WAlScO6 in P-31c by ML-DFT-r2SCAN -> hole mass 2.87 m_e
Fe2AlScO6 in Im-3 by ML-r2SCAN, without spin-orbit coupling, averaged at 300 K, over all directions -> mean hole mass 2.84 mₑ